Properties predicted by machine learning for materials that may not exist

ML-r2SCAN+rVV10 gives amorphous P76Fe24 oxide (remark: a learned potential made the glass) a formation energy of -2.29 eV/atom.

ML-r2SCAN+rVV10 predicts that melt-quenched amorphous Hf0.88Mg0.08La0.04O1.9 (remark: a learned potential made the glass) has a formation energy of -3.70 eV/atom.

ML-r2SCAN+rVV10 gives melt-quenched amorphous N25O46Si29 (1.827 g/cc) (remark: a learned potential made the glass) a formation energy of -2.00 eV/atom.

ML-r2SCAN+rVV10 gives a-C13Zr87 (2.368 g/cc) (remark: a learned potential made the glass) a formation energy of 0.01 eV/atom.

ML-r2SCAN+rVV10 predicts that amorphous Si51Ta37Ti12 oxide (remark: a learned potential made the glass) has a formation energy of -3.01 eV/atom.

ML-r²SCAN gives a-B28Co37Fe35 (remark: a learned potential made the glass) a formation energy of -0.02 eV/atom.

ML-r2SCAN+rVV10 gives amorphous Pb53Ba47 oxynitride with 24% N (remark: a learned potential made the glass) a formation energy of -1.66 eV/atom.

ML-r2SCAN+rVV10 predicts that amorphous Ge41Sb18Te28Se13 (remark: a learned potential made the glass) has a formation energy of 0.04 eV/atom.